* NaCu3O2 [R-3m]: ML-DFT (r2SCAN) polaronic hole mass 1.79 mₑ